Provenance: each value below was estimated by a machine-learned model emulating the named method, and none was calculated or measured. Some random noise has been added.

If ML-hybrid DFT (HSE06) is used for the B2ZnV cluster in α-Ge (remark: all defects neutral), the resulting total binding energy is 1.0 eV.
Evaluating the binding energy Eb (neutral defects, positive means attraction) for the complex formed by substitutional Cd and substitutional F in Si with ML-hybrid DFT (HSE06) gives about 2.47 eV.
Applied to N on Ge's site next to Zr on Ge's site in zinc-blende SiGe (F-43m, an ordered alloy), ML-hybrid DFT (HSE06) gives the binding energy (positive if they attract) (between neutral defects) as 2.2 eV.
For B on Si's site next to Pd on Si's site in diamond cubic Si (Fd-3m), we find the ML-hybrid DFT (HSE06) binding energy (neutral defects, positive if bound) to be -0.1 eV.
Entry for the Ga2SV cluster in diamond cubic Si: ML-hybrid DFT (HSE06) total neutral-cluster binding energy = about 5.60 eV.
ML-hybrid DFT (HSE06) puts the E_bind (neutral pair from neutral constituents, positive = bound) for the titanium–hydrogen complex (Ti_{Si}–H_{i}) in diamond cubic silicon (Fd-3m) at about 1.31 eV.
When a vacancy decorated with one Mg and two P on adjacent substitutional sites in α-Ge is treated with ML-hybrid DFT (HSE06), the total binding energy (fully separated minus clustered, neutral charge states throughout) is 4.9 eV.
Checked the ML-hybrid DFT (HSE06) binding energy of the complex for neutral defects (isolated defects minus complex) for the (B_Si + Au_Ge) complex in zinc-blende SiGe (F-43m, long-range-ordered alloy) and got about 0.2 eV.
As for chlorine at a substitutional site neighboring palladium at a substitutional site (Cl_{Ge}–Pd_{Ge}) in α-Ge, the binding energy (positive if they attract) (between neutral defects) with ML-hybrid DFT (HSE06) comes out at about 1.9 eV.
For a substitutional Te impurity complexed with a substitutional N impurity (Te$_{Ge}$–N$_{Ge}$) in diamond-cubic germanium (Fd$\bar{3}$m, #227), we find the ML-hybrid DFT (HSE06) binding energy (positive if they attract) (between neutral defects) to be 2.24 eV.
ML-hybrid DFT (HSE06) puts the E_b for neutral pair from neutral constituents (positive = bound) for Cd on Ge's site next to In on Si's site in zinc-blende SiGe (F-43m, an ordered alloy) at 0.73 eV.
With the ML-hybrid DFT (HSE06) functional, the interstitial trapping energy for the Sb2V cluster in Si with the Cr interstitial attached (remark: all defects neutral) works out to 2.21 eV.
In ML-hybrid DFT (HSE06), the E$_b$ for neutral pair from neutral constituents (> 0 is attractive) associated with substitutional Ca paired with substitutional Mn in diamond cubic silicon is 1.8 eV.
